Surrogate-model predictions for materials that may not exist (not first-principles results)

We ran ML-r²SCAN + spin-orbit coupling on C₇H₁₄CdK₂O₁₁P₂ (P1̄) and found that its valence-band spin-splitting energy is 0.0 meV.
We ran ML-r²SCAN on Ta7Cr (R-3m) and found that its ε_2^inter(0.5 eV) is 96.